Estimates, from a fitted model

Columns: ML-estimated polycrystalline bulk modulus [GPa]; ML-estimated melting point [K]; ML-estimated formation enthalpy [eV/atom]
I6Li2Pd: 16, 592, -0.68
Br6K2S: 16, 768, -0.9
Cu2AsHS5: 39, 707, -0.19
Ba2Nb3O10Rb: 90, 1703, -3.0
AsFeO3: 71, 1183, -1.5
O7TiV2: 58, 1414, -2.6
Cl11MnSrTl2: 16, 512, -1.3
Sm2Mo3.68W0.32O15 (space group P-1, #2): 63, 1332, -2.5